Estimates for ideal, clean interfaces

Q: What does ML-predicted r²SCAN+rVV10 give for Pm-3m TiIr3(100) on R-3m RbErS2(10-11) (remark: this method failed a lab check: work of separation)?
A: The work of separation is 1.52 J/m².

Q: What does ML-predicted r²SCAN+rVV10 give for a Ti4O5(001) (I4/m)/ThSe(100) (Fm-3m) junction?
A: The work of separation is 1.06 J/m².

Task: estimate the ML-predicted r²SCAN+rVV10 result for P63/mmc Be(0001) on Im-3m W(100).
Answer: work of separation 4.57 J/m²

Task: estimate the ML-predicted r²SCAN+rVV10 result for Rh(111) on N-ended TaN(10−12) (tungsten carbide structure) (remark: this method has passed no lab check, and failed one on pairs that react).
Answer: work of separation 2.8 J/m²

Task: estimate the ML-predicted r²SCAN+rVV10 result for an Ir(111) (Fm-3m)/MgCN2(11-20) (R-3m) junction (remark: this method failed a lab check: work of separation).
Answer: work of separation 1.21 J/m²

Q: What does ML-predicted r²SCAN+rVV10 give for a Ti5Si4(001) (P4_12_12)/TiTc(100) (Pm-3m) junction?
A: The work of separation is 5.67 J/m².

Task: estimate the ML-predicted r²SCAN+rVV10 result for P4/mmm MnAl(201) on R-3m MgCN2(01-12) (remark: this method failed a lab check: work of separation).
Answer: work of separation 0.63 J/m²

Task: estimate the ML-predicted r²SCAN+rVV10 result for a NbN(10-10) (P-6m2)/PtTe(0001) (R-3m) junction.
Answer: work of separation 0.46 J/m²

Task: estimate the ML-predicted r²SCAN+rVV10 result for P63/mmc Ru2B3(10-10) on Cmcm BaPdS2(110) (remark: this method failed a lab check: work of separation).
Answer: work of separation 1.4 J/m²

Q: What does ML-predicted r²SCAN+rVV10 give for a Zr5Si3(0001) (P6_3/mcm)/Ti5Al2C3(0001) (R-3m) junction?
A: The work of separation is 3.95 J/m².

Task: estimate the ML-predicted r²SCAN+rVV10 result for Pm-3m YbIn(110) on Fm-3m LaMg3(110).
Answer: work of separation 2.03 J/m²

Task: estimate the ML-predicted r²SCAN+rVV10 result for a BN(0001) (P6_3/mmc)/GaS(0001) (P6_3/mmc) junction.
Answer: work of separation 0.32 J/m²